Surrogate-model predictions

[ML-predicted r2SCAN+rVV10] film of Ru (101̄0) (P6₃/mmc) on Ta₂B (001) (I4/mcm): W_sep = 6 J/m^2
[ML-predicted r2SCAN+rVV10] film of Zr₃Al₃C₅ (0001) (P6₃/mmc) on Mg (0001) (P6₃/mmc): W_sep = 1.65 J/m^2
[ML-predicted r2SCAN+rVV10] film of CrB (010) (Cmcm) on CdGeAs₂ (110) (I4̄2d) (remark: this method failed a lab check: work of separation): W_sep = 3.17 J/m^2
[ML-predicted r2SCAN+rVV10] Cmcm YGe3(010) on P63/mmc WSe2(0001) (remark: this method failed a lab check: work of separation): W_sep = 1.18 J/m^2
[ML-predicted r2SCAN+rVV10] film of TaAs₂ (101̄) (C2/m) on Ti₃O (0001) (P3̄1c): W_sep = 3.3 J/m^2
[ML-predicted r2SCAN+rVV10] Cd (0001)–rock salt-type TaC (110) interface (remark: this method has passed no lab check, and failed one on pairs that react): W_sep = 2.28 J/m^2
[ML-predicted r2SCAN+rVV10] film of TaNi₂ (110) (I4/mmm) on MgSe (100) (Fm3̄m) (remark: this method failed a lab check: work of separation): W_sep = 1.69 J/m^2
[ML-predicted r2SCAN+rVV10] film of PtGe (101) (Pnma) on Sb₂S₃ (101) (Pnma) (remark: this method failed a lab check: work of separation): W_sep = 0.98 J/m^2
[ML-predicted r2SCAN+rVV10] P4/nmm CaHCl(001) on Pnma BiCuS2(001): W_sep = 0.29 J/m^2
[ML-predicted r2SCAN+rVV10] CuAu (101)–CuAl2-type Ni₂B (101) interface (remark: this method has passed no lab check, and failed one on pairs that react): W_sep = 3.27 J/m^2
[ML-predicted r2SCAN+rVV10] film of MgAg (110) (Pm3̄m) on Mn₂Au (001) (I4/mmm): W_sep = 2.15 J/m^2
[ML-predicted r2SCAN+rVV10] Pm-3m CoAl(110) on Fm-3m NiSi2(110): W_sep = 4.16 J/m^2
[ML-predicted r2SCAN+rVV10] film of SrAg₅ (0001) (P6/mmm) on LaPd₃ (100) (Pm3̄m): W_sep = 2.78 J/m^2
[ML-predicted r2SCAN+rVV10] film of Ti₂O (101̄0) (P3̄m1) on GaN (110) (F4̄3m) (remark: this method failed a lab check: work of separation): W_sep = 3.54 J/m^2
[ML-predicted r2SCAN+rVV10] film of RuO₂ (101) (P4₂/mnm) on MgV₂O₆ (001) (C2/m) (remark: this method failed a lab check: work of separation): W_sep = 1.37 J/m^2
[ML-predicted r2SCAN+rVV10] film of Cu (110) (Fm3̄m) on Zr₂Se (110) (Pnnm): W_sep = 3.16 J/m^2
[ML-predicted r2SCAN+rVV10] Pm-3m FeRh(110) on Fm-3m CoSi2(111): W_sep = 3.64 J/m^2
[ML-predicted r2SCAN+rVV10] film of CuInO₂ (011̄2) (R3̄m) on OsAl₂ (001) (I4/mmm): W_sep = 2.41 J/m^2
[ML-predicted r2SCAN+rVV10] Fm-3m Pt(100) on Pa-3 CuS2(110): W_sep = 2.63 J/m^2
[ML-predicted r2SCAN+rVV10] film of Co₂Al₉ (001) (P2₁/c) on V₂GaC (0001) (P6₃/mmc): W_sep = 4.34 J/m^2
[ML-predicted r2SCAN+rVV10] film of Ta₂GaC (0001) (P6₃/mmc) on NdTe (100) (Fm3̄m): W_sep = 2.17 J/m^2
[ML-predicted r2SCAN+rVV10] film of TlBr (100) (Pm3̄m) on Cu₃TaSe₄ (100) (P4̄3m): W_sep = 0.54 J/m^2
[ML-predicted r2SCAN+rVV10] film of Pm (0001) (P6₃/mmc) on CrO₂ (110) (P4₂/mnm): W_sep = 3.83 J/m^2
[ML-predicted r2SCAN+rVV10] film of HoRh (110) (Pm3̄m) on Cu₂S (100) (P4₃2₁2) (remark: this method failed a lab check: work of separation): W_sep = 2.16 J/m^2